{"compound": "P63/mmc Ti(0001) on Cmc21 Y3GaO6(110)", "method": "ML-r2SCAN+rVV10 with HSE06 band edges", "remark": "this method failed a lab check", "electron barrier [eV]": 1.1}
{"compound": "Dy₂O₃(110) [Ia3̄] with a NbP(001) [I4₁md] overlayer", "method": "ML-r2SCAN+rVV10 with HSE06 band edges", "remark": "this method failed a lab check; 4f levels left out", "electron barrier [eV]": 1.3}
{"compound": "NaMgF₃(010) [Pnma] with a TmTl(110) [Pm3̄m] overlayer", "method": "ML-r2SCAN+rVV10 with HSE06 band edges", "remark": "this method failed a lab check; 4f levels left out", "electron barrier [eV]": 1.8}
{"compound": "Ba₅Ta₄O₁₅(0001) [P3̄m1] with an IrO₂(100) [P4₂/mnm] overlayer, fit 2", "method": "ML-r2SCAN+rVV10 with HSE06 band edges", "remark": "this method failed a lab check", "electron barrier [eV]": 3.1}
{"compound": "ThSe₂(001) [Pnma] with a LaBi(100) [Fm3̄m] overlayer", "method": "ML-r2SCAN+rVV10 with HSE06 band edges", "remark": "this method failed a lab check", "electron barrier [eV]": 0.3}
{"compound": "Sb₂Se₃(100) [Pnma] with a Ru₄Si₃(001) [Pnma] overlayer", "method": "ML-r2SCAN+rVV10 with HSE06 band edges", "remark": "this method failed a lab check", "electron barrier [eV]": 0.6}
{"compound": "FeAs₂(010) [Pnnm] with an Au(110) [Fm3̄m] overlayer", "method": "ML-r2SCAN+rVV10 with HSE06 band edges", "remark": "this method failed a lab check", "electron barrier [eV]": 0.5}
{"compound": "AgAlTe₂(110) [I4̄2d] with a LaMg(100) [Pm3̄m] overlayer", "method": "ML-r2SCAN+rVV10 with HSE06 band edges", "remark": "this method failed a lab check", "electron barrier [eV]": 0.7}
{"compound": "InAs(111)A [F4̄3m] with a ZrTe₃(001) [P2₁/m] overlayer", "method": "ML-r2SCAN+rVV10 with HSE06 band edges", "remark": "this method failed a lab check", "electron barrier [eV]": 0.2}
{"compound": "Ba₃MgNb₂O₉(011̄1) [P3̄m1] with a ZrTe₂(0001) [P3̄m1] overlayer", "method": "ML-r2SCAN+rVV10 with HSE06 band edges", "remark": "this method failed a lab check", "electron barrier [eV]": 2.5}
{"compound": "SrCuAs(101̄0) [P6₃/mmc] with a NdSb(100) [Fm3̄m] overlayer", "method": "ML-r2SCAN+rVV10 with HSE06 band edges", "remark": "this method failed a lab check; 4f levels left out", "electron barrier [eV]": 0.6}
{"compound": "TaRuSb(100) [F4̄3m] with a Sb(0001) [R3̄m] overlayer", "method": "ML-r2SCAN+rVV10 with HSE06 band edges", "remark": "this method failed a lab check", "electron barrier [eV]": 0.4}